Output of a DFT surrogate for materials that may not exist

When KSb0.5Ta0.5O3/BaTi0.75Sn0.25O3 (substrate: NdGaO3(001)) is calculated with an ML model of a dielectric-dependent hybrid with spin–orbit coupling (remark: this method failed a lab check), the electron barrier from the first layer into the second is -1.35 eV.
When LaLuO3/SrHfO3 (substrate: KTa0.75Nb0.25O3(001)) is calculated with an ML model of a dielectric-dependent hybrid with spin–orbit coupling (remark: this method failed a lab check), the electron barrier from the first layer into the second is -1.13 eV.
When β-Al0.75In0.5Ga0.75O3/β-Al1.25Ga0.75O3 on β-Al0.75In0.5Ga0.75O3(001) is calculated with an ML model of a dielectric-dependent hybrid with spin–orbit coupling (remark: this method failed a lab check), the electron barrier from the first layer into the second is 0.89 eV.
When LaSc0.5In0.5O3/BaSnO3 on BaHf0.5Ge0.5O3(001) is calculated with an ML model of a dielectric-dependent hybrid with spin–orbit coupling (remark: this method failed a lab check), the electron barrier from the first layer into the second is -3.75 eV.
We ran an ML model of a dielectric-dependent hybrid with spin–orbit coupling on Ca0.5Pb0.5Zr0.75Sn0.25O3/Ba0.5Sr0.5Zr0.5Sn0.5O3 on LaInO3(001) (remark: this method failed a lab check) and found that its electron barrier from the first layer into the second is 0.77 eV.
When PbSn0.25Zr0.75O3/YLuO3 (substrate: PbZr0.75Sn0.25O3(001)) is calculated with an ML model of a dielectric-dependent hybrid with spin–orbit coupling (remark: this method failed a lab check), the electron barrier from the first layer into the second is 2.58 eV.
We ran an ML model of a dielectric-dependent hybrid with spin–orbit coupling on Pb0.5Ba0.5HfO3/SrSnO3 (substrate: SrHfO3(001)) (remark: this method failed a lab check) and found that its electron barrier from the first layer into the second is -1.23 eV.
We ran an ML model of a dielectric-dependent hybrid with spin–orbit coupling on BiScO3/YScO3 on AgTa0.75Nb0.25O3(001) (remark: this method failed a lab check) and found that its electron barrier from the first layer into the second is 2.31 eV.
When Ba0.5Ca0.5Hf0.25Sn0.75O3/BaTiO3 (substrate: BaSn0.5Ti0.5O3(001)) is calculated with an ML model of a dielectric-dependent hybrid with spin–orbit coupling (remark: this method failed a lab check), the electron barrier from the first layer into the second is -1.03 eV.
We ran an ML model of a dielectric-dependent hybrid with spin–orbit coupling on LaAl0.5Ga0.5O3/CaZrO3 on SrTiO3(001) (remark: this method failed a lab check) and found that its electron barrier from the first layer into the second is 0.18 eV.
When β-Al0.25In0.25Ga1.5O3/β-Ga1.75In0.25O3 (substrate: β-Al0.5Ga1.5O3(001)) is calculated with an ML model of a dielectric-dependent hybrid with spin–orbit coupling (remark: this method failed a lab check), the electron barrier from the first layer into the second is -0.18 eV.
When β-Ga1.5Al0.5O3/β-Al1.25In0.5Ga0.25O3 (substrate: β-In0.25Ga1.75O3(−201)) is calculated with an ML model of a dielectric-dependent hybrid with spin–orbit coupling (remark: this method failed a lab check), the electron barrier from the first layer into the second is 0.39 eV.